monoclinic Co4La2Ba6O15 (Cc, No. 9) / ML-r2SCAN+U shifted to the HSE06 gap / refractive index at long wavelengths: 2.0
(NH4)2Bi(NH3)Cl5 (Pnma) / ML-r2SCAN+U+rVV10 shifted to the HSE06 gap / refractive index at long wavelengths: 1.8
triclinic TlS3Cl (P-1, No. 2) / ML-r2SCAN+rVV10 shifted to the HSE06 gap / refractive index at long wavelengths: 2.3
monoclinic LaCs3Te3 (C2/m, No. 12) / ML-r2SCAN+rVV10 shifted to the HSE06 gap / refractive index at long wavelengths: 2.1
Ag3NbTe2S2 (Cmm2) / ML-r2SCAN+rVV10 shifted to the HSE06 gap / refractive index at long wavelengths: 2.6
monoclinic CdCs3Sb2AsO8 (C2/m, No. 12) / ML-r2SCAN shifted to the HSE06 gap / refractive index at long wavelengths: 1.9
monoclinic Mo2ScCuO8 (C2/c, No. 15) / ML-r2SCAN shifted to the HSE06 gap / refractive index at long wavelengths: 2.8
trigonal InBaLiF6 (P-31c, No. 163) / ML-r2SCAN shifted to the HSE06 gap / refractive index at long wavelengths: 1.43
cubic V2SiF6 (Fm-3m, No. 225) / ML-r2SCAN shifted to the HSE06 gap / refractive index at long wavelengths: 1.56
orthorhombic Ga2SeS2 (Cmc2_1, No. 36) / ML-r2SCAN+rVV10 shifted to the HSE06 gap / refractive index at long wavelengths: 2.4
cubic HgBaRbN (F-43m, No. 216) / ML-r2SCAN shifted to the HSE06 gap + spin-orbit coupling / refractive index at long wavelengths: 3.2
monoclinic PuRb2Br4Cl2 (C2/m, No. 12) / ML-r2SCAN+rVV10 shifted to the HSE06 gap / refractive index at long wavelengths: 1.8
cubic Hg3ZnF8 (Pm-3m, No. 221) / ML-r2SCAN shifted to the HSE06 gap + spin-orbit coupling / refractive index at long wavelengths: 1.7
trigonal CoTbTeO6 (P-31c, No. 163) / ML-r2SCAN+U shifted to the HSE06 gap / refractive index at long wavelengths: 2.0
monoclinic C12H8Cl2SiN2 (C2/c, No. 15) / ML-r2SCAN+rVV10 shifted to the HSE06 gap / refractive index at long wavelengths: 2.0
tetragonal MgAgNaTe2 (I-4m2, No. 119) / ML-r2SCAN+rVV10 shifted to the HSE06 gap / refractive index at long wavelengths: 2.5
rhombohedral Al3GaLi4O8 (R-3m, No. 166) / ML-r2SCAN shifted to the HSE06 gap / refractive index at long wavelengths: 1.7
rhombohedral CaLi4As2 (R-3m, No. 166) / ML-r2SCAN shifted to the HSE06 gap / refractive index at long wavelengths: 2.7
monoclinic Ba2SiO2Se2 (P2_1/m, No. 11) / ML-r2SCAN shifted to the HSE06 gap / refractive index at long wavelengths: 2.1
monoclinic AgCsPSe3 (P2_1/c, No. 14) / ML-r2SCAN+rVV10 shifted to the HSE06 gap / refractive index at long wavelengths: 2.4
melanothallite (Cu2OCl2) / ML-r2SCAN shifted to the HSE06 gap / refractive index at long wavelengths: 2.0
hexagonal CoRb6Se4 (P6_3mc, No. 186) / ML-r2SCAN+rVV10 shifted to the HSE06 gap / refractive index at long wavelengths: 1.9
monoclinic C4H4Li2O6 (C2, No. 5) / ML-r2SCAN+rVV10 shifted to the HSE06 gap / refractive index at long wavelengths: 1.57
monoclinic MoWCa2O6 (P2_1/c, No. 14) / ML-r2SCAN+U shifted to the HSE06 gap / refractive index at long wavelengths: 2.4